Machine-learning estimates, not calculations

formula; case; theory; binding energy (positive if they attract) (between neutral defects) [eV]
ferroelectric orthorhombic HfO2; W substituting for Hf paired with an extra, interstitial Fe atom; ML-HSE06; 0.51